Estimated by a model fitted to DFT

Compound; Method; Remark; W_sep [J/m²]
P63/mmc Lu(0001) on P6/mmm YSi2(11-20); estimated r²SCAN+rVV10; -; 2.47
MgCu2-type ScNi2(100) on top of hexagonal WS2(0001); estimated r²SCAN+rVV10; this method failed a lab check: work of separation; 1.45
anti-ThCr2Si2-type La2BiO2(101) on top of monoclinic CuAl(10-1); estimated r²SCAN+rVV10; -; 1.44
hexagonal Hf(0001) on top of orthorhombic LaOS(110); estimated r²SCAN+rVV10; this method failed a lab check: work of separation; 2.49
orthorhombic BaCO3(001) on top of tetragonal BaAu2O4(100); estimated r²SCAN+rVV10; -; 0.8
P63/mmc Ti(0001) on I41/amd Mo2N(101); estimated r²SCAN+rVV10; -; 5.04
hexagonal V2AlC(0001) on top of Mn5Si3-type Y5Si3(0001); estimated r²SCAN+rVV10; -; 3.54
hexagonal Re(0001) on top of tetragonal SnO2(100); estimated r²SCAN+rVV10; this method failed a lab check: work of separation; 2.88
R3m NiS(02-21) on P-3m1 Co2AlSi2(01-11); estimated r²SCAN+rVV10; -; 2.25
Fm-3m NiSi2(111) on R-3m KErTe2(11-20); estimated r²SCAN+rVV10; this method failed a lab check: work of separation; 0.79
delafossite PtCoO2(01-12) on top of hexagonal Zr3Al3C5(0001); estimated r²SCAN+rVV10; -; 3.18
cubic YB6(111) on top of trigonal ZrTe2(0001); estimated r²SCAN+rVV10; -; 0.52
hexagonal Hf3Al3C5(0001) on top of cubic RbH(110); estimated r²SCAN+rVV10; this method failed a lab check: work of separation; 0.96
3C-Ag(111) on top of orthorhombic ThS2(011); estimated r²SCAN+rVV10; this method failed a lab check: work of separation; 0.95
orthorhombic Y3Ge5(001) on top of tetragonal Sn(110); estimated r²SCAN+rVV10; -; 1.28
Pm-3m FeNi3(111) on P42/mnm TaO2(101); estimated r²SCAN+rVV10; -; 2.91